Estimates for ideal, clean interfaces

Calculations on AuSn(10-10) deposited on tetragonal MoO2(001) with ML-r²SCAN+rVV10 yield a work of separation of 1.08 J/m².
Calculations on TaIr3(110) deposited on KLuS2(10-14) with ML-r²SCAN+rVV10 (remark: this method failed a lab check: work of separation) yield a work of separation of 2.12 J/m².